ML estimates for materials that may not exist (not calculations)

With ML-r2SCAN+rVV10, we obtain for the (100) surface of IrSbTe (P213) an E_surf of 1.33 J m-2. With ML-r²SCAN, we obtain for a (110)-oriented surface of SnP2TeO10 (P1, no. 1) an E_surf of 0.88 J m-2.